AcPSe4 [Ibca, #73], zirconium substituting for actinium by ML-DD-RSH-CAM (remark: further charges may be stable) -> donor level (+/0) above Ev 1.83 eV